According to ML-HSE06, amorphous Ga₂₄Sb₁₅S₆₁ (remark: a learned potential made the glass) has a predicted bandgap without tail states of 2.52 eV.